Estimates from a network trained on simulations for known or invented materials (not simulated directly).

Calculations on cadmium(0001) in contact with cadmium fluoride (110) (fluorite structure) with ML-r²SCAN+rVV10 with HSE06 band edges yield an n-type SBH of 0.47 eV.
With ML-r²SCAN+rVV10 with HSE06 band edges, we obtain for molybdenum(110) in contact with indium oxide (110) (bixbyite structure) an n-type SBH of -0.58 eV.
Calculations on potassium(110) in contact with thorium dioxide (111) (fluorite structure) with ML-r²SCAN+rVV10 with HSE06 band edges yield an n-type SBH of 1.07 eV.
Calculations on lithium(110) in contact with indium oxide (110) (bixbyite structure) with ML-r²SCAN+rVV10 with HSE06 band edges yield an n-type SBH of -0.57 eV.
Calculations on Mo(110) on SrO(001) (rock salt structure) with ML-r²SCAN+rVV10 with HSE06 band edges yield an n-type SBH of 1.54 eV.
With ML-r²SCAN+rVV10 with HSE06 band edges, we obtain for thallium(0001) in contact with yttrium fluoride (001) (β-YF3 structure) an n-type SBH of 3.84 eV.
With ML-r²SCAN+rVV10 with HSE06 band edges, we obtain for TiN(001) on HfGeO4(001) (scheelite structure) an n-type SBH of 1.32 eV.
With ML-r²SCAN+rVV10 with HSE06 band edges, we obtain for copper(111) in contact with thorium dioxide (111) (fluorite structure) an n-type SBH of 2.56 eV.
Calculations on copper(111) in contact with La-terminated lanthanum oxyorthosilicate (010) (X1 oxyorthosilicate structure) with ML-r²SCAN+rVV10 with HSE06 band edges yield an n-type SBH of 2.51 eV.
With ML-r²SCAN+rVV10 with HSE06 band edges, we obtain for cadmium(0001) in contact with zirconia(001) (baddeleyite structure) an n-type SBH of 0.91 eV.
With ML-r²SCAN+rVV10 with HSE06 band edges, we obtain for rhodium(111) in contact with Li-terminated lithium aluminate (101) (γ-LiAlO2 structure) an n-type SBH of 3.00 eV.
With ML-r²SCAN+rVV10 with HSE06 band edges, we obtain for iron(110) in contact with zirconia(110) (polar orthorhombic hafnia structure) an n-type SBH of 1.83 eV.